{"compound": "post-titanite CaGe2O5", "system": "Sm_Ca", "method": "ML-r2SCAN with HSE06 band edges", "remark": "further charges may be stable; 4f levels left out", "E(1+/0) - E_VBM [eV]": 4.9}
{"compound": "CaGa4O7", "space_group": "Pmn2_1, No. 31", "system": "O_i", "method": "ML-DD-RSH-CAM", "remark": "further charges may be stable", "E(1+/0) - E_VBM [eV]": 2.9}
{"compound": "MgCN2", "space_group": "R-3m, No. 166", "system": "Ni_Mg", "method": "ML-HSE06", "remark": "further charges may be stable", "E(1+/0) - E_VBM [eV]": 0.1}
{"compound": "Sr7SiN6", "space_group": "Pbcn, No. 60", "system": "Sr_i", "method": "ML-r2SCAN with HSE06 band edges", "remark": "further charges may be stable", "E(1+/0) - E_VBM [eV]": 2.2}
{"compound": "La2MgGeO6", "space_group": "R-3, No. 148", "system": "Rh_Mg", "method": "ML-HSE06", "remark": "further charges may be stable", "E(1+/0) - E_VBM [eV]": 3.2}
{"compound": "InNbO4", "space_group": "C2/c, No. 15", "system": "V_In", "method": "ML-r2SCAN with HSE06 band edges", "remark": "further charges may be stable", "E(1+/0) - E_VBM [eV]": 1.4}
{"compound": "SrHfF6", "space_group": "Fm-3m", "system": "interstitial Hf", "method": "ML-HSE06", "remark": "further charges may be stable", "E(1+/0) - E_VBM [eV]": 7.6}
{"compound": "K3Li6Nb3Ga2Te3Se12", "space_group": "Ama2, No. 40", "system": "V_Se", "method": "ML-HSE06", "remark": "further charges may be stable", "E(1+/0) - E_VBM [eV]": 1.3}